# A fitted model's guesses (not simulated directly)

At the ML-r2SCAN+rVV10 level, cubic AlAs(111)A on an orthorhombic Ge<sub>2</sub>ON<sub>2</sub>(100) substrate (remark: this method failed a lab check) shows a work of separation of 3.0 J m-2.
According to ML-DFT (r2SCAN), La<sub>5</sub>Sn<sub>2</sub>O<sub>12</sub> [C2/m, no. 12] has an E<sub>form</sub> of -3.0 eV/atom.
According to ML-DFT (r2SCAN), Os<sub>2</sub>Nb<sub>8</sub>O<sub>7</sub> [P4/mmm, no. 123] has a bulk elastic modulus of 260 GPa.
According to ML-DFT (r2SCAN), crystalline IrN on amorphous ZrO2 (remark: a learned potential made the glass) has a rigid work of separation of 2.0 J m-2.